Estimates from a network trained on simulations for materials that may not exist (not first-principles results):

ML-HSE06 with spin–orbit coupling run on Cd0.25Mg0.75S0.625Se0.375/In0.375Al0.625As interface, coherently strained to (001)-oriented GaSb (remark: this method failed a lab check) finished: hole barrier from the first layer into the second = -1.48 eV
ML-HSE06 with spin–orbit coupling run on Cd0.25Mg0.75Te/CdSe0.125Te0.875 interface, coherently strained to (001)-oriented CdTe (remark: this method failed a lab check) finished: hole barrier from the first layer into the second = -0.43 eV